Output of a DFT surrogate for known or invented materials (not first-principles results):

Calculations on glassy Mg22.5W9.9La3.4Zr2.3O61.9 with ML-r2SCAN+rVV10 (remark: a learned potential made the glass) yield a gravimetric density of 5.2 g cm⁻³.